Estimates, from a fitted model

ML-estimated κ_L [W m⁻¹ K⁻¹]:
RuGe0.21Bi2S0.79 0.8
ErKGeS4 1.4
AgGe2 [P21/c] 1.3
K2GeP2 1.6
HgRb2GeTe4 0.37
Cu0.01Bi2Te2S0.6Se0.4 0.74
Cu0.3Ag0.7InTe2 1.5
TiBiPd 3.1
ZnPS 5.7
NiYbGe [F-43m, cubic] 4.8
MnGeSb2 3.1
CuGa0.4Al0.6Te2 5.9
AlSb0.8Bi0.2 [F-43m, cubic] 15
Cd6Eu3Tb2As8 1.3
Nb3Sb2 4.4
CoGe2Te4 1.6
KCr0.92Al0.08Se2 2.3
Pr2GeS4.25Se0.75 1.1
K10In2Te9Ag2 0.49
SnP4Se7S 0.9
NaSrPS4 [Ama2] 1.0
V2FeHg4 2.3
CrGeSe3 3.7
Al2PdLu 5.6
KCaSb 1.6
Pt0.995Sr0.005P2 48
AuNbEr [F-43m, cubic] 5.2
BiCuSN 2.9
TeReSe 10
diholmium tritelluride (Ho2Te3) 1.8
Cr0.18Rh0.82P 7.9
Zr5Ge3Ru0.25Co0.25 6.0